Predictions of a model fitted to DFT for known or invented materials (not simulated directly)

With ML-r2SCAN, we obtain for tetragonal CaScSn (P4/nmm, No. 129) a L* value of 73.7. With ML-r2SCAN, we obtain for rhombohedral Sr<sub>2</sub>NBr (R-3m, No. 166) a highest polar LO phonon frequency of 437 cm^-1. Calculations on tetragonal Ti<sub>3</sub>Ni<sub>4</sub>Bi<sub>4</sub> (I-42m, No. 121) with ML-r2SCAN yield a phonon cutoff frequency of 276 cm^-1. With ML-r2SCAN+rVV10 shifted to the HSE06 gap, we obtain for ScSCl (Pmmn) a V<sub>d</sub> of 12.6. With ML-r2SCAN, we obtain for tetragonal Sr<sub>2</sub>Pd<sub>4</sub>CuSi<sub>3</sub> (P-4m2, No. 115) a minimum unscreened plasma energy over polarizations of 3.66 eV. Calculations on monoclinic AgRhBr<sub>4</sub> (P2/m, No. 10) with ML-r2SCAN shifted to the HSE06 gap+SOC yield a direct absorption coefficient at 589 nm of 5.1 per μm. With ML-r2SCAN, we obtain for orthorhombic Co<sub>5</sub>Pd<sub>6</sub>In (Immm, No. 71) a plasma frequency along the direction where it is highest of 5.41 eV. With ML-r2SCAN, we obtain for hexagonal MgAu<sub>2</sub>Ga (P6<sub>3</sub>/mmc, No. 194) a ratio of absorption cross-section to particle volume for a small sphere suspended in water at wavelengths of 400 to 700 nm of 14.4 μm²/μm³. With ML-r2SCAN, we obtain for tetragonal WMnSc<sub>6</sub> (P4/mmm, No. 123) a ħω_p,min of 1.66 eV. With ML-r2SCAN, we obtain for tetragonal Sr<sub>2</sub>CuUO<sub>6</sub> (I4/mmm, No. 139) (calculated at 300 K) a lattice thermal conductivity of a polycrystal with 100 nm grains of 2.21 W/m·K. Calculations on monoclinic MgMn<sub>3</sub>Au<sub>2</sub>Te<sub>12</sub> (Pm, No. 6) with ML-r2SCAN yield a ratio of absorption cross-section to particle volume for a small sphere suspended in water at wavelengths of 400 to 700 nm of 16.7 μm²/μm³. Calculations on hexagonal Cu<sub>2</sub>Ni<sub>3</sub>Bi<sub>2</sub>N<sub>3</sub> (P-6m2, No. 187) with ML-r2SCAN yield a L* value of 75.1.